# Output of a DFT surrogate for materials that may not exist (not simulated directly)

When cubic YScNi4 (F-43m) is calculated with ML-r²SCAN (remark: without LO-TO splitting), the ω_max(Γ) is 292 cm⁻¹.
We ran ML-r²SCAN on Ag2AlF5 (Cmcm) (remark: without LO-TO splitting) and found that its ω_max(Γ) is 635 cm⁻¹.
We ran ML-r²SCAN on hexagonal PbSb2O3F2 (P6_3cm) (remark: without LO-TO splitting) and found that its ω_max(Γ) is 692 cm⁻¹.
We ran ML-r²SCAN on cubic InF3 (Im-3) (remark: without LO-TO splitting) and found that its ω_max(Γ) is 590 cm⁻¹.
We ran ML-r2SCAN+rVV10 on monoclinic C12H14CdI2N2 (C2/c) (remark: without LO-TO splitting) and found that its ω_max(Γ) is 3274 cm⁻¹.
When orthorhombic RbLaHgSe3 (Cmcm) is calculated with ML-r²SCAN (remark: without LO-TO splitting), the ω_max(Γ) is 191 cm⁻¹.
When tetragonal Hf2Pd2CuP (I-42d) is calculated with ML-r²SCAN (remark: without LO-TO splitting), the ω_max(Γ) is 300 cm⁻¹.
We ran ML-r2SCAN+rVV10 on trigonal ScI3 (P-31m) (remark: without LO-TO splitting) and found that its ω_max(Γ) is 263 cm⁻¹.
When triclinic C7H8Cl3N4ORe (P-1) is calculated with ML-r²SCAN (remark: without LO-TO splitting), the ω_max(Γ) is 3325 cm⁻¹.
When SrSn2F6 (Cm) is calculated with ML-r2SCAN+U (remark: without LO-TO splitting), the ω_max(Γ) is 447 cm⁻¹.
When monoclinic Rb2CuVO4 (P2_1/c) is calculated with ML-r²SCAN (remark: without LO-TO splitting), the ω_max(Γ) is 895 cm⁻¹.
We ran ML-r2SCAN+U on rhombohedral CaMnO(SeO3) (R-3) (remark: without LO-TO splitting) and found that its ω_max(Γ) is 812 cm⁻¹.
We ran ML-r²SCAN on cubic KBaBiNbO6 (F-43m) (remark: without LO-TO splitting) and found that its ω_max(Γ) is 725 cm⁻¹.
We ran ML-r2SCAN+rVV10 on cubic Rb2SeI6 (Fm-3m) (remark: without LO-TO splitting) and found that its ω_max(Γ) is 170 cm⁻¹.
We ran ML-r²SCAN on CaSO4 (I-4) (remark: without LO-TO splitting) and found that its ω_max(Γ) is 1135 cm⁻¹.
When monoclinic KFeNi3MoO8 (P2_1) is calculated with ML-r2SCAN+U (remark: without LO-TO splitting), the ω_max(Γ) is 805 cm⁻¹.
When triclinic BaCa2F6 (P-1) is calculated with ML-r2SCAN+U (remark: without LO-TO splitting), the ω_max(Γ) is 399 cm⁻¹.
We ran ML-r²SCAN on tetragonal NaBSe2 (I-42d) (remark: without LO-TO splitting) and found that its ω_max(Γ) is 599 cm⁻¹.
When triclinic CdRe2O8 (P1) is calculated with ML-r²SCAN (remark: without LO-TO splitting), the ω_max(Γ) is 1044 cm⁻¹.
We ran ML-r2SCAN+rVV10 on monoclinic RbNaNp2H4Cl16 (Pc) (remark: without LO-TO splitting) and found that its ω_max(Γ) is 1862 cm⁻¹.
We ran ML-r2SCAN+rVV10 on tetragonal Ba3MgZnBr7F3 (I-4) (remark: without LO-TO splitting) and found that its ω_max(Γ) is 401 cm⁻¹.
We ran ML-r2SCAN+rVV10 on orthorhombic Sr2MgGa2 (Cmc2_1) (remark: without LO-TO splitting) and found that its ω_max(Γ) is 222 cm⁻¹.
We ran ML-GGA-PBEsol on orthorhombic BaGd2S4 (Pnma) (remark: without LO-TO splitting) and found that its ω_max(Γ) is 315 cm⁻¹.
When rhombohedral Zn7Ni8PdO16 (R-3m) is calculated with ML-r²SCAN (remark: without LO-TO splitting), the ω_max(Γ) is 587 cm⁻¹.